Rough figures, taken from calculations and perturbed at random.

The segregation energy per defect for a Σ17(223) grain boundary in Ir with H at interstitial site 2, C at interstitial site 3, substitutional N at the loose site and substitutional P at the tight site, according to approximate LDA (VASP, on a learned potential's structure, grain ang: 12, mesh ang: 21), is -1.3 eV.
What does approximate LDA (VASP, on a learned potential's structure) give for the segregation energy per defect of a (11-22) grain boundary in Ru with S at interstitial site 2 and a vacancy at the expanded site? -2.2 eV.
According to approximate LDA (VASP, on a learned potential's structure, mesh ang: 32), the segregation energy per defect for the Si-doped Ir Σ5(210) GB (interstitial site 1) equals about -1.6 eV.
The segregation energy per defect obtained with approximate r2SCAN (Ansatz, relaxing) for a (20-21) ruthenium grain boundary with oxygen and carbon in interstices 1 and 3, respectively, and fluorine replacing the host atom at the spacious site is -1.4 eV.
